P_O in Mg(PH3)CO3 (space group Pna21) was studied in ML-r²SCAN+rVV10 with HSE06 band edges (remark: further charges may be stable), where its (0/−) charge transition level above the VBM equals 3.79 eV.